Estimates from a network trained on simulations for possibly hypothetical materials (not first-principles results)

In3Ge2SbSe9 in #10 by ML-r2SCAN+rVV10 => E_coh 3.3 eV/atom
W3Se2O15 in Cc by ML-r2SCAN+rVV10 => E_coh 5.2 eV/atom
CaMg(AsO4)F in C2/c by ML-DFT-r2SCAN => E_coh 5.1 eV/atom
RbVSe3 in C2221 by ML-r2SCAN+rVV10 => E_coh 3.8 eV/atom
MgIn3GeN5 in #122 by ML-DFT-r2SCAN => E_coh 4.0 eV/atom
Sr2CaPd7P3 in I-4m2 by ML-DFT-r2SCAN => E_coh 4.3 eV/atom
NaCr2PO8 in #12 by ML-DFT-r2SCAN => E_coh 4.9 eV/atom
LiCo3Ni4As14 in #12 by ML-DFT-r2SCAN => E_coh 3.6 eV/atom